Estimated by a model fitted to DFT

Calculations on Be on Hf's site next to Ta on Hf's site in polar orthorhombic HfO2 with estimated HSE06 yield a binding energy (positive if they attract) (Be_Hf(-2) + Ta_Hf(-5) → Be_Hf–Ta_Hf(-7)) of -1 eV.
With ML-HSE06, we obtain for the Ba-on-Sc substitution paired with the Na_Sc substitutional defect at nearest-neighbour distance in bixbyite Sc2O3 a binding energy of the neutral pair of 1.22 eV.
Calculations on Be on Si's site next to Mn on C's site in 4H-SiC (P63mc) with surrogate HSE06 (remark: shallow levels aren't counted) yield a 0/-1 level, VBM-referenced of 1.52 eV.
With ML-estimated HSE06, we obtain for iodine in place of one oxygen atom paired with substitutional lanthanum on the hafnium sublattice in HfSiO4 (I41/amd) a stabilization energy of the pair in I_O(+2) + La_Hf(-1) → I_O–La_Hf(+1) of 1.12 eV.
Calculations on C on Al's site next to Mn on Al's site in wurtzite AlN with ML-HSE06 yield a binding energy (positive if they attract) (C_Al(-2) + Mn_Al(-1) → C_Al–Mn_Al(-3)) of 0.01 eV.
With ML-estimated r2SCAN, we obtain for As in interstitial configuration in the +1 charge state in Ga2O3 (C2/m) (β-phase) a long-range migration barrier of 0.48 eV.
With surrogate HSE06, we obtain for Ba on W's site next to interstitial H in bulk 2H-WSe2 (remark: shallow levels aren't counted) a +1/0 level, VBM-referenced of 0.23 eV.
With surrogate HSE06, we obtain for the Al_Mg-Lu_Mg pair in MgO (Fm-3m) a binding energy with pair and constituents neutral of 0.45 eV.